BN(0001) [P6_3/mmc]/BaO(100) [Fm-3m] interface / ML-r2SCAN+rVV10 (remark: this method failed a lab check) / work of separation: 0.3 J/m²
Pm-3m YMg(110) on Immm CsO(011) / ML-r2SCAN+rVV10 with HSE06 band edges (remark: this method failed a lab check) / electron barrier: 2.5 eV
P213 PtAl(100) on Cmcm CaPtO3(110) / ML-r2SCAN+rVV10 with HSE06 band edges (remark: this method failed a lab check) / electron barrier: 1.9 eV
C16H12O5Zn in P2/c, (001) surface, from the bulk band edges / ML-DFT-r2SCAN / ionization energy: 6.0 eV